Approximate values: calculated results with some random noise added.

Note that the approximate hybrid DFT (HSE06) E_CBM - E(-1/+1) for an oxygen–zirconium defect pair (O_{i}–Zr_{In}) in bixbyite indium(III) oxide is 0.7 eV.
For YPt3 on InP(001) (remark: this method failed its lab check), the n-type Schottky barrier expected from approximate r2SCAN with HSE06 band edges is about 0.12 eV.
The approximate hybrid DFT (HSE06) functional places the acceptor ionization energy (-1/0) for a vacancy–magnesium defect pair (VO–MgSi) in α-quartz silica at about 4.94 eV.
System: a titanium–chlorine defect pair (TiSi–ClC) in 4H-silicon carbide (P6_3mc); functional: approximate hybrid DFT (HSE06); binding energy of the complex (positive means attraction) for Cl_{C}^+2 + Ti_{Si}^0 -> (Cl_{C}–Ti_{Si})^+2: about 1.58 eV.
Our approximate hybrid DFT (HSE06) estimate of the binding energy of the complex (positive means attraction) for neutral pair from neutral constituents for a germanium–chlorine defect pair (GeZr–ClO) in monoclinic zirconium dioxide (P2_1/c) is about 2.56 eV.
The approximate DFT (r2SCAN) number for the dopant segregation energy (interface minus Ge bulk) of substitutional C on Ge or Si sites at the Si0.5Ge0.5/Ge(001) interface (2D concentration of 1.55×10¹⁴ atoms per cm²) (remark: the alloy is an ordered stand-in) is -0.3 eV.
Approximate DFT (r2SCAN) puts the three-dimensional migration energy for Vac_{Ti}-mediated Zn_{Ti} diffusion in rock salt titanium carbide (Fm-3m) (remark: The search reached its limit of time before it had tried every likely hop, so a lower path is likelier than usual; The C atoms round a vacancy of Ti can bond to each other in many ways, of which a search meets only some) at 5.42 eV.
Evaluating the E_c(HfO2) - E_c(Sr2B2O5) for the hafnium oxide (010) [Pbca]/monoclinic strontium pyroborate (101) heterojunction with approximate r2SCAN+rVV10 with HSE06 band edges gives 1.11 eV.
Approximate hybrid DFT (HSE06) | substitutional Zn on Ge or Si sites at the Si0.5Ge0.5/Si(110) interface (2D concentration of 1.19×10¹⁴ atoms per cm²) (remark: the alloy is an ordered stand-in) | energy at the Ge site in the second atomic layer of Si0.5Ge0.5 relative to the main interface site | 0.03 eV
The approximate r2SCAN (VASP, unrelaxed, k points: 2) value of the segregation energy E_seg from the bulk for As substituting for Ge in plane 3 (site 1, 4 Ge neighbors) at the a-Ti0.50Ge0.50/Ge interface, sample 2 is -0.4 eV.
As for diffusion of interstitial molybdenum in zinc blende gallium arsenide (F-43m, charge state +2, unpaired electrons: 2) (remark: If the spin changes on the way, to 4 unpaired electrons, the barrier in r2SCAN could be as low as 1.17 eV; If the spin changes on the way, to 4 unpaired electrons, the barrier in HSE06 could be as low as 1.20 eV), the three-dimensional migration energy with approximate DFT (r2SCAN) comes out at about 1.39 eV.
Here the three-dimensional migration energy for diffusion of interstitial zinc in zinc blende cadmium telluride (F-43m, charge state +2) is given by approximate DFT (r2SCAN) as 0.50 eV.
The dopant segregation energy (interface minus Si bulk) that approximate DFT (r2SCAN) assigns to substitutional Al on Ge or Si sites at the Si0.5Ge0.5/Si(111) interface (2D concentration of 0.65×10¹⁴ atoms per cm²) (remark: the alloy is an ordered stand-in) is about -0.27 eV.
We report the approximate DFT (r2SCAN) grain boundary segregation free energy for O in Ru at 400 K as about -1.4 eV.
Based on approximate r2SCAN+rVV10 with HSE06 band edges, the E_v(BiOBr) - E_v(MgPSe3) for MgPSe3 on BiOBr (remark: this method failed a lab check: barrier for holes) is estimated at about -1.58 eV.
